Surrogate-model predictions

{"compound": "hexagonal MgB2(10-11) on a hexagonal WC(10-10) substrate", "method": "ML-estimated r²SCAN+rVV10", "ideal work of separation [J m⁻²]": 3.46}
{"compound": "Sr(001) on PbO(001) (litharge structure)", "method": "ML-estimated r²SCAN+rVV10", "remark": "this method failed a lab check: a work of adhesion's change between two substrates", "ideal work of separation [J m⁻²]": 0.4}
{"compound": "hexagonal YB2(10-11) on a cubic Rb2S(111) substrate", "method": "ML-estimated r²SCAN+rVV10", "remark": "this method failed a lab check: work of separation", "ideal work of separation [J m⁻²]": 0.67}
{"compound": "orthorhombic Cu2SnTe3(101) on an α-Ga(001) substrate", "method": "ML-estimated r²SCAN+rVV10", "ideal work of separation [J m⁻²]": 0.97}